Properties predicted by machine learning (not simulated directly):

We ran ML-r2SCAN+rVV10 on Cu (001) on top of litharge-structured PbO (001) (remark: this method failed a lab check) and found that its interface separation energy is 0.74 J/m². When CuPd (110) on top of TiSi₂ (111) (C49 type) is calculated with ML-r2SCAN+rVV10 (remark: this method failed a lab check), the interface separation energy is 3.42 J/m². We ran ML-r2SCAN+rVV10 on Cr (110) on top of rhombohedral MoB2-structured MoB₂ (01−12) (remark: this method failed a lab check) and found that its interface separation energy is 4.06 J/m². We ran ML-r2SCAN+rVV10 on Co (0001) on top of Ga₂O₃ (0001) (corundum type) (remark: this method failed a lab check) and found that its interface separation energy is 1.39 J/m².